Wherever a method is named below, the value is a machine-learned estimate of what it would give, not a calculation or measurement. Some random noise has been added.

Turning to an interface holding 2.29 ML of fluorine between Bi(0001) and corundum-structured Al2O3(0001) (remark: not checked against measurements), the ML-predicted DFT-r2SCAN interfacial work of separation amounts to 1.3 J/m².
For the interfacial work of separation (both surfaces relaxed, impurity retained by the one that binds it more strongly) of TiN(001) on C49-structured TiSi2(001) with carbon at 1/2 monolayer coverage trapped beneath the film (remark: this method has passed no lab check, and failed one on pairs that react), ML-predicted r2SCAN+rVV10 yields about 0.5 J/m².
The ML-predicted r2SCAN+rVV10 result for the relaxed work of separation (impurity left on the energetically preferred surface) of Os(0001) in contact with ε-TaN-structured TaN(10-11) across an interface containing an amount of oxygen equivalent to 0.59 ML (remark: this method has passed no lab check, and failed one on pairs that react) is about 1.09 J/m².
According to ML-predicted r2SCAN+rVV10, the work of separation after relaxation for Au(001) on baddeleyite-structured HfO2(111) with 7.2 atoms of hydrogen per square nanometre between them (remark: this method failed a lab check: a work of adhesion's change between two substrates) equals 0.65 J/m².
